Properties predicted by machine learning for known or invented materials

We ran ML-HSE06 + SOC on the InxGa1−xAs (x = 0.875)/InxAl1−xAs (x = 0.375) heterojunction (substrate: InP(001)) (remark: this method failed a lab check) and found that its hole barrier from In0.875Ga0.125As into In0.375Al0.625As is 0.39 eV.
When the Si1−xGex (x = 0.875)/gallium arsenide heterojunction (substrate: Si0.53125Ge0.46875(001)) is calculated with ML-HSE06 + SOC (remark: this method failed a lab check), the hole barrier from Si0.125Ge0.875 into GaAs is 0.45 eV.
We ran ML-HSE06 + SOC on In0.375Al0.375Ga0.25As/Al0.6875Ga0.3125As0.4375Sb0.5625 on InAs(001) (remark: this method failed a lab check) and found that its hole barrier from In0.375Al0.375Ga0.25As into Al0.6875Ga0.3125As0.4375Sb0.5625 is -0.16 eV.
We ran ML-HSE06 + SOC on the Si1−xGex (x = 0.25)/silicon heterojunction (substrate: Si0.25Ge0.75(110)) (remark: this method failed a lab check) and found that its hole barrier from Si0.75Ge0.25 into Si is 0.13 eV.